## glassy Hf0.58Y0.42O1.79
ML-r2SCAN+rVV10 results
remark: a learned potential made the glass
density: 7.74 g cm⁻³

## glassy As8Sb11Se46Si35
ML-r2SCAN+rVV10 results
remark: a learned potential made the glass
density: 3.75 g cm⁻³

## glassy Si0.54B0.26Na0.16Ti0.04O1.63
ML-r2SCAN+rVV10 results
remark: a learned potential made the glass
density: 2.22 g cm⁻³

## amorphous Zn79Zr14Ge7 oxide
ML-r2SCAN+rVV10 results
remark: a learned potential made the glass
density: 5.45 g cm⁻³

## melt-quenched amorphous Fe61Nb32Ta7
ML-r2SCAN meta-GGA results
remark: a learned potential made the glass
density: 8.90 g cm⁻³

## amorphous Zr54Al26B20 oxide
ML-r2SCAN+rVV10 results
remark: a learned potential made the glass
density: 4.43 g cm⁻³

## glassy Zr0.81La0.19O1.905
ML-r2SCAN+rVV10 results
remark: a learned potential made the glass
density: 5.66 g cm⁻³

## glassy Ge49S43Si8
ML-r2SCAN+rVV10 results
remark: a learned potential made the glass
density: 3.61 g cm⁻³

## glassy Ti0.69P0.31O2.155
ML-r2SCAN+rVV10 results
remark: a learned potential made the glass
density: 3.33 g cm⁻³

## glassy Ta0.85Hf0.15O2.425
ML-r2SCAN+rVV10 results
remark: a learned potential made the glass
density: 7.77 g cm⁻³

## glassy Zr0.64Sr0.36O1.64
ML-r2SCAN+rVV10 results
remark: a learned potential made the glass
density: 4.99 g cm⁻³

## glassy Ge0.6Ti0.4O2
ML-r2SCAN+rVV10 results
remark: a learned potential made the glass
density: 3.77 g cm⁻³